Estimated by a model fitted to DFT

Task: estimate the ML-estimated r2SCAN+rVV10 result for a Gd2BiO2 (103)/CaMg2N2 (0001) stack (remark: this method failed a lab check: work of separation).
Answer: work of separation 0.9 J/m²

Q: What does ML-estimated r2SCAN+rVV10 give for a FeNi3 (100)/Rh2P (111) stack?
A: The work of separation is 3.3 J/m².

Task: estimate the ML-estimated r2SCAN+rVV10 result for an Ir3Si (001)/PrOCl (001) stack (remark: this method failed a lab check: work of separation).
Answer: work of separation 0.7 J/m²

Q: What does ML-estimated r2SCAN+rVV10 give for P-4m2 InGaAs2(100) [zincblende (110)] on I-42d CdSnP2(110)?
A: The work of separation is 1.6 J/m².